# Learned estimates of DFT results for possibly hypothetical materials

Task: estimate the ML-r²SCAN, from the Fermi surface result for orthorhombic Ti4Cr2Si5 in No. 72.
Answer: mean plasma frequency 1.9 eV

Q: What does ML-r²SCAN, from the Fermi surface give for Hf2SrN in Cmcm?
A: The mean plasma frequency is 2.9 eV.

Q: What does ML-r2SCAN give for monoclinic Zr2Sc6GeAs5 in No. 12?
A: The plasma frequency is 2.5 eV.

Task: estimate the ML-r2SCAN result for orthorhombic Ca6Mg6SnBi in No. 74.
Answer: plasma frequency 2.8 eV

Q: What does ML-r²SCAN, from the Fermi surface give for monoclinic Hf2Ta10Mo2C13 in No. 12?
A: The mean plasma frequency is 4.2 eV.

Task: estimate the ML-r2SCAN result for hexagonal La2RhCu3 in No. 187.
Answer: plasma frequency 3.7 eV

Task: estimate the ML-r2SCAN result for CaAl2 in C2/c.
Answer: plasma frequency 4.4 eV

Task: estimate the ML-r2SCAN result for BaMgGe in P4/nmm.
Answer: plasma frequency 0.8 eV

Q: What does ML-r2SCAN give for monoclinic Au2GaTe3 in No. 9?
A: The plasma frequency is 2.7 eV.

Task: estimate the ML-r2SCAN result for monoclinic SrMg3Cu in No. 11.
Answer: plasma frequency 4.3 eV

Q: What does ML-r2SCAN give for tetragonal Sr2MgSc2 in No. 127?
A: The plasma frequency is 2.1 eV.

Task: estimate the ML-r²SCAN, from the Fermi surface result for Rh3Si2S2 in R-3m.
Answer: mean plasma frequency 3.2 eV

Q: What does ML-r2SCAN give for Ca2Ag2Al3 in C2/m?
A: The plasma frequency is 4.5 eV.

Task: estimate the ML-r2SCAN result for tetragonal LiLaSn in No. 140.
Answer: plasma frequency 1.0 eV

Q: What does ML-r2SCAN give for tetragonal ScPtMg in No. 139?
A: The plasma frequency is 4.2 eV.

Q: What does ML-r2SCAN give for tetragonal AuGaTe2 in No. 115?
A: The plasma frequency is 0.9 eV.

Task: estimate the ML-r2SCAN result for monoclinic Rh3PtGa2 in No. 10.
Answer: plasma frequency 4.5 eV

Task: estimate the ML-r2SCAN result for tetragonal Y2Ir4CuGa3 in No. 115.
Answer: plasma frequency 3.5 eV

Task: estimate the ML-r2SCAN result for orthorhombic Hf3Si9GeRu4 in No. 59.
Answer: plasma frequency 2.7 eV

Q: What does ML-r2SCAN give for orthorhombic ScNb2Al in No. 63?
A: The plasma frequency is 3.2 eV.

Q: What does ML-r2SCAN give for tetragonal MgCrRh6 in No. 123?
A: The plasma frequency is 4.6 eV.

Q: What does ML-r2SCAN give for monoclinic ordered AgIn0.2Ga0.8 in No. 12?
A: The plasma frequency is 6.4 eV.

Task: estimate the ML-r2SCAN result for NiSnGe3Sb3Au10 in R3m.
Answer: plasma frequency 4.8 eV

Q: What does ML-r²SCAN, from the Fermi surface give for ThIrSb in Pnma?
A: The mean plasma frequency is 2.2 eV.

Task: estimate the ML-r2SCAN result for Ca2NiIn3Ga4 in P-4m2.
Answer: plasma frequency 4.7 eV

Task: estimate the ML-r²SCAN+rVV10 result for Pd2AsSe in P21/c.
Answer: plasma frequency 3.1 eV

Task: estimate the ML-r2SCAN result for rhombohedral Y2PdAl6Si4 in No. 166.
Answer: plasma frequency 4.0 eV

Q: What does ML-r2SCAN give for orthorhombic V3Au5 in No. 65?
A: The plasma frequency is 2.7 eV.

Q: What does ML-r2SCAN give for cubic VFeNiGe in No. 216?
A: The plasma frequency is 2.7 eV.

Task: estimate the ML-r2SCAN result for Ta2FePd in Amm2.
Answer: plasma frequency 3.0 eV

Q: What does ML-r2SCAN give for orthorhombic Sr4Ca2Sc3As12Ir9 in No. 35?
A: The plasma frequency is 2.5 eV.

Task: estimate the ML-r2SCAN result for La4YZn13Pd2Pt4 in P4mm.
Answer: plasma frequency 3.8 eV